A fitted model's guesses for possibly hypothetical materials (not simulated directly):

an ML model of the study of a defect (r2SCAN+rVV10, against HSE06's band edges) run on In4As3P [Pmm2], interstitial H (remark: further charges may be stable) finished: defect formation enthalpy at mid-gap EF under the growth conditions most favourable to the defect = 1.4 eV
ML-r2SCAN on a learned potential's paths run on orthorhombic Sr2CuO3 [Immm], migration of the Sr vacancy, ion charge: 2, path: the easiest finished: migration energy = 1.5 eV
ML-r2SCAN+rVV10 run on Zr (0001) (P63/mmc)/La2Pd2O5 (110) (P42/m) junction (remark: this method failed a lab check) finished: interface separation energy = 4.4 J/m^2
ML-r²SCAN run on MoNi3Pd3 [P63/m] finished: ħω_p = 2.5 eV
ML-r2SCAN and HSE06 run on AgAuF6 [R-3] finished: low-frequency dielectric constant = 11
ML-HSEsol run on triclinic MgCd3Ge4P8 [P1] (remark: without LO-TO splitting) finished: ω_max(Γ) = 409 cm⁻¹
ML-r²SCAN run on trigonal CsLiRhF6 [P312] finished: mh = 23 mₑ
ML-r2SCAN+rVV10 with HSE06 band edges run on graphite contact to single-layer MoSSe (S side down) (remark: this method failed a lab check) finished: n-type Schottky barrier height = 0.2 eV
ML-r2SCAN+rVV10 run on amorphous Sn43Zn36Sr21 oxide (remark: a learned potential made the glass) finished: material density = 5.8 g/cm^3
ML-HSE run on monoclinic CuBeF4 [C2/c] finished: clamped-ion dielectric permittivity ε(∞) = 2.1
ML-r²SCAN run on orthorhombic La2HfPdAu6 [Pmm2] finished: shear modulus of elasticity = 29 GPa
ML-r²SCAN run on monoclinic Ag2In2TeSe3 [C2], (010) facet finished: γ_surf = 0.3 J/m^2
ML-r2SCAN+rVV10 run on monoclinic Rb2SnAs2Se6 [Pm] finished: effective mass of electrons = 0.5 mₑ
ML-r²SCAN run on trigonal HoPO4 [P3121] finished: clamped-ion dielectric permittivity ε(∞) = 3.1
ML-r2SCAN+U and HSE06 run on rhombohedral Mn10Sn4Sb3Pt3O22 [R3m] finished: clamped-ion dielectric permittivity ε(∞) = 5.2
ML-r²SCAN run on tetragonal SrAg4Zn2 [I4/mmm] finished: ħω_p = 5.6 eV
ML-r2SCAN+rVV10 run on orthorhombic Ca2PdO4 [Pbam] finished: shear modulus of elasticity = 67 GPa
ML-r2SCAN+U run on tetragonal BaLaCrO4 [I4mm], temp. 300 K finished: κL (isotopically pure) = 5 W/(m K)
ML-r²SCAN run on cubic NaSbSe2 [Fd-3m] (remark: without LO-TO splitting) finished: ω_max(Γ) = 184 cm⁻¹
ML-r2SCAN+rVV10, from the Fermi surface run on trigonal TaTe3 [P3m1] finished: directionally averaged Drude plasma energy = 3.2 eV
ML-DD-RSH-CAM run on monoclinic C17H17BiO4Zn [C2], V_Bi (remark: further charges may be stable) finished: (+/0) CTL above the VBM = 2.0 eV
ML-r2SCAN+U run on tetragonal SrLa2Mn2O7 [I4/mmm] finished: ħω_p = 2.3 eV
ML-r²SCAN run on ZrO2 with a crystalline IrNi metal gate, with 2 O/nm² at the interface (remark: a learned potential made the glass; this method failed a lab check) finished: effective work function = 5.0 eV
ML-r²SCAN run on tetragonal SmTl [P4/mmm], (102) facet finished: γ_surf = 0.9 J/m^2
an ML model of a dielectric-dependent hybrid with spin–orbit coupling run on KTaO3/BaZrO3 on a (001) YScO3 substrate (remark: this method failed a lab check) finished: ΔEv (first layer relative to the second layer) = 0.1 eV
ML-r²SCAN run on tetragonal Hf7In21Ga8Cu4 [P4/nbm] finished: formation energy = -0.2 eV/atom
ML-r2SCAN+rVV10 run on monolayer WSi2N4 on ZrN(100) finished: unrelaxed W_sep = 0.6 J/m^2
ML-HSE run on TmRh2Ge2 [P21/m] (remark: 4f levels left out) finished: predicted energy gap = 0.0 eV
ML-r2SCAN+rVV10 with HSE06 band edges run on KErS2 (10-14) (R-3m)/CdSe (11-20) (P63mc) heterojunction (remark: 4f levels left out) finished: ΔEv (film relative to the substrate) = -0.3 eV
ML-r²SCAN run on Rh, dilute Bi impurity finished: ΔH_sol (elemental solute reference) = 1.0 eV
ML-r2SCAN+rVV10 run on stack of two Mg3Si4O10(OH)2 monolayers (remark: this method failed a lab check) finished: separation work = 0.25 J/m^2
an ML model of the study of adsorption in HSE06+D4 (starting from r2SCAN's structures) run on tetragonal Y2Pt3AgAl4 [P-4m2], (001) facet finished: nitrogen adsorption energy E_ads at the HSE06-D4 level = -1.6 eV